Estimates, from a fitted model

Columns: ML-estimated band gap [eV]; ML-estimated Debye θ [K]
K2NaHoCl6 | 6.60 220
Ba0.5Sr0.5Si2 | 1.17 330
Li2TlCuPSe5 | 1.75 190
K0.25Rb0.75YS2 | 3.94 300
Ag2NiGeS4 | 1.49 230
Cs0.3Ag2.7SbS3 | 1.92 140
Ni3PO4 (I-42m, #121) | 2.98 470
Nb1.9Ta0.1O5 (Pbam, #55) | 3.56 420
Cs2LiGdCl6 | 6.20 190
Cu1.48Ni0.52O | 2.08 250
YZnAs0.8P0.2O | 1.84 340
GaTe0.85S0.15 | 1.62 190
Te0.39Se0.61 | 1.14 160
O0.97N0.03 | 3.30 210
MgAgSO3F3 | 4.93 310
Cmcm CsY2CuSe4 | 1.65 220